# Machine-learning estimates for materials that may not exist (not simulated directly)

## Cu2CdSiSSe3 (Cm)
ML-r2SCAN+rVV10 results
isotopically pure average lattice thermal conductivity at 300 K (r2SCAN, BTE): 3.4 W m-1 K-1

## RbBiPb$_{7}$Br$_{18}$ (P6$_{3}$mc, no. 186), 300 K
ML-r2SCAN+rVV10 results
isotopically pure lattice thermal conductivity: 0.301 W m-1 K-1

## Ca$_{5}$ZnO$_{6}$ (C2/m, no. 12), 300 K
ML-DFT-r2SCAN results
isotopically pure lattice thermal conductivity: 2.29 W m-1 K-1

## K2S (P43212), temperature: 300
ML-DFT-r2SCAN results
isotopically pure average lattice thermal conductivity at 300 K (r2SCAN, BTE): 1.79 W m-1 K-1

## YAl$_{3}$(BO$_{3}$)$_{4}$ (R3, no. 146), 300 K
ML-r2SCAN+U results
isotopically pure lattice thermal conductivity: 9.7 W m-1 K-1

## MgAl$_{2}$GeN$_{4}$ (I$\bar{4}$2m, no. 121)
ML-r2SCAN+rVV10 results
isotopically pure average lattice thermal conductivity at 300 K (r2SCAN, BTE): 106 W m-1 K-1

## RuMo$_{2}$Se$_{4}$ (P$\bar{1}$, no. 2), 300 K
ML-r2SCAN+rVV10 results
isotopically pure lattice thermal conductivity: 10.7 W m-1 K-1

## Sr2Cr2O5 (Ima2), at 300 K
ML-r2SCAN+U results
isotopically pure lattice thermal conductivity: 3.11 W m-1 K-1

## InGa$_{2}$P$_{3}$ (I$\bar{4}$m2, no. 119), temperature: 300
ML-r2SCAN+rVV10 results
isotopically pure average lattice thermal conductivity at 300 K (r2SCAN, BTE): 52 W m-1 K-1

## BeAl$_{4}$O$_{7}$ (P$\bar{1}$, no. 2), 300 K
ML-DFT-r2SCAN results
isotopically pure lattice thermal conductivity: 23.3 W m-1 K-1

## Zn$_{3}$As$_{2}$S$_{6}$ (I$\bar{4}$3m, no. 217)
ML-DFT-r2SCAN results
isotopically pure average lattice thermal conductivity at 300 K (r2SCAN, BTE): 5.2 W m-1 K-1

## ordered Cd$_{0.5}$Zn$_{0.5}$F$_{2}$ (I4$_{1}$cd, no. 110), temperature: 300
ML-DFT-r2SCAN results
isotopically pure average lattice thermal conductivity at 300 K (r2SCAN, BTE): 2.58 W m-1 K-1